Task: estimate the ML-DFT (r2SCAN) result for BeMnSe<sub>2</sub> (P3m1) (at 300 kelvin).
Answer: percentage contribution of tunneling to thermal conductivity 0.1

Task: estimate the ML-DFT (r2SCAN) result for AgCaO<sub>6</sub>Se<sub>2</sub> (P-1) (at 300 kelvin).
Answer: percentage contribution of tunneling to thermal conductivity 12.2

Task: estimate the ML-DFT (r2SCAN) result for Ni<sub>3</sub>O<sub>7</sub>Sn<sub>2</sub> (Cmc2<sub>1</sub>) (at 300 kelvin).
Answer: percentage contribution of tunneling to thermal conductivity 4.0

Task: estimate the ML-DFT (r2SCAN) result for F<sub>2</sub>K (Pbca) (at 300 kelvin).
Answer: percentage contribution of tunneling to thermal conductivity 24.4

Task: estimate the ML-DFT (r2SCAN) result for NaZrCrIn10Cu2S20 (P-1) (at 300 K).
Answer: percentage contribution of tunneling to thermal conductivity 21.9

Q: What does ML-DFT (r2SCAN) give for FeGaHfIr (F-43m) (at 300 kelvin)?
A: The percentage contribution of tunneling to thermal conductivity is 1.0.

Task: estimate the ML-DFT (r2SCAN) result for HoLiO<sub>8</sub>Se<sub>2</sub> (P2/c) (at 300 kelvin).
Answer: percentage contribution of tunneling to thermal conductivity 22.3

Task: estimate the ML-r2SCAN+rVV10 result for CrS<sub>4</sub>Sb (P-1) (at 300 kelvin).
Answer: percentage contribution of tunneling to thermal conductivity 1.2

Task: estimate the ML-DFT (r2SCAN) result for AgBiO<sub>8</sub>Si<sub>3</sub> (C2/c) (at 300 kelvin).
Answer: percentage contribution of tunneling to thermal conductivity 40.4

Q: What does ML-DFT (r2SCAN) give for AlLa<sub>2</sub>O<sub>6</sub>Sc (P2<sub>1</sub>/c) (at 300 kelvin)?
A: The percentage contribution of tunneling to thermal conductivity is 11.1.

Task: estimate the ML-DFT (r2SCAN) result for Cl<sub>4</sub>Cs<sub>2</sub>Mg (Pbam) (at 300 kelvin).
Answer: percentage contribution of tunneling to thermal conductivity 26.3

Q: What does ML-DFT (r2SCAN) give for Al<sub>4</sub>CaO<sub>7</sub> (Pnma) (at 300 kelvin)?
A: The percentage contribution of tunneling to thermal conductivity is 19.5.